Neural-network predictions for possibly hypothetical materials (not first-principles results):

crystal & symmetry & case & theory & result \\
\hline
ScPN$_{2}$ & R$\bar{3}$m, #166 & (01$\bar{1}$2) face & an ML model of the study of adsorption in HSE06+D4 (starting from r2SCAN's structures) & O adsorption energy (HSE06+D4) 0.27 eV \\
Ni$_{3}$SiO$_{5}$ & R$\bar{3}$, #148 & (01$\bar{1}$2) face & ML-RPBE & RPBE-calculated hydrogen adsorption energy ΔE_H* 0.03 eV \\